Estimated by a model fitted to DFT

## wurtzite GaN (space group P63mc), interstitial K next to interstitial O
estimated HSE06 hybrid DFT results
pairing energy for n-type limit, E_F = E_c (positive = bound): 1.44 eV

## CuAu-I ordered In0.5Ga0.5As (space group P-4m2), (Cu_i–Mg_In) defect complex, an ordered alloy
ML-estimated HSE06 hybrid DFT results
pairing energy for neutral pair from neutral constituents (positive = bound): 1.04 eV

## alpha-Al2O3 (space group R-3c), Re on Al's site next to a vacancy of Al
ML-predicted HSE06 hybrid DFT results
pairing energy for (Re_Al–V_Al)[+1] formed from Re_Al[+2] + V_Al[-1] (positive = bound): 3.14 eV

## sinoite (disilicon dinitride oxide), (P_O–Li_Si) defect complex
ML-estimated HSE06 hybrid DFT results
pairing energy for E_F = E_v + E_g/2 (positive = bound): 1.3 eV

## β-silicon nitride, (Fe_i–V_Si) defect complex
ML-estimated HSE06 hybrid DFT results
pairing energy for (V_Si–Fe_i)[-4] formed from V_Si[-4] + Fe_i[0] (positive = bound): 2.04 eV

## monoclinic InGaZnO4 (IGZO) (space group P2/m), (Mg_Ga–Cd_Ga) defect complex, an ordered alloy
ML-predicted HSE06 hybrid DFT results
pairing energy for (Cd_Ga–Mg_Ga)[-2] formed from Cd_Ga[-1] + Mg_Ga[-1] (positive = bound): -0.38 eV

## Si (silicon), complex formed by an interstitial vanadium atom and a substitutional Pd dopant
ML-HSE06 hybrid DFT results
pairing energy for p-type limit, E_F = E_v (positive = bound): 0.46 eV

## wurtzite ZnO (space group P63mc), Fe on Zn's site next to interstitial C
surrogate HSE06 hybrid DFT results
pairing energy for (Fe_Zn–C_i)[0] formed from Fe_Zn[0] + C_i[0] (positive = bound): 0.73 eV

## ZnTe (zinc telluride), (P_Te–Fe_Zn) defect complex
ML-predicted HSE06 hybrid DFT results
pairing energy for neutral pair from neutral constituents (positive = bound): 0.66 eV

## 4H-silicon carbide, (Li_i–Be_Si) defect complex
ML-estimated HSE06 hybrid DFT results
pairing energy for neutral pair from neutral constituents (positive = bound): 4.25 eV

## monoclinic gallium(III) oxide, (H_i–Mo_Ga) defect complex
ML-predicted HSE06 hybrid DFT results
pairing energy for (Mo_Ga–H_i)[+4] formed from Mo_Ga[+3] + H_i[+1] (positive = bound): -0.99 eV

## cubic Y2O3 (space group Ia-3), Hf on Y's site next to Sc on Y's site
ML-predicted HSE06 hybrid DFT results
pairing energy for (Hf_Y–Sc_Y)[+1] formed from Hf_Y[+1] + Sc_Y[0] (positive = bound): 0.09 eV